Surrogate-model predictions

At the surrogate hybrid DFT (HSE06) level, substitutional F on the O site next to substitutional Cd on the Hf site in monoclinic hafnium dioxide in P21/c (remark: shallow levels aren't counted) shows a trap level Et − Ev (+/0) of 0.82 eV.